# Estimates from a network trained on simulations for possibly hypothetical materials (not simulated directly)

ML-r2SCAN+rVV10 run on K2PrSbSe4 [Cm] finished: G-modulus = 18.0 GPa